Predictions of a model fitted to DFT (not first-principles results)

When Mg3CrSe4 in Cmmm is calculated with ML-DFT (r2SCAN), the μ_0M_s is 0.26 T.
We ran ML-DFT (r2SCAN) on Y2NiIrAl in Imm2 and found that its lowest plasmon energy ħω_pl is 14 eV.